KNaLa$_{2}$TiVO$_{8}$ (P4mm)
functional: ML-DFT (r2SCAN)
mean electron effective mass: 2.76 electron masses